Estimated by a model fitted to DFT

[ML-HSE06] m-HfO2, complex of an As_O substitution and a hydrogen atom at an interstitial site: energy lowering upon pairing, As_O(+1) + H_i(+1) → As_O–H_i(+2) = 0.54 eV
[surrogate HSE06] diamond cubic Si, yttrium replacing a silicon atom paired with zinc at a silicon site: binding energy for all-neutral constituents = 1.98 eV
[ML-estimated HSE06] 4H-SiC (space group P63mc), single Cu interstitial adjacent to Bi substituting for C: binding energy for Bi_C(+1) + Cu_i(+1) → Bi_C–Cu_i(+2) = -0.13 eV
[estimated HSE06] monoclinic ZrO2, complex of one Ti atom in place of a host Zr atom and Sn at a site normally held by Zr at nearest-neighbour separation: binding energy (positive if they attract) (between neutral defects) = 0.11 eV
[ML-HSE06] α-Al2O3, I atom occupying an O site beside a Fe atom occupying an Al site: complex binding energy for total charge +2 = 0.67 eV
[ML-predicted HSE06] wurtzite AlN (space group P63mc), vacant N site next to an extra, interstitial Cr atom: binding energy (positive if they attract) (v_N(-2) + Cr_i(0) → v_N–Cr_i(-2)) = 3.15 eV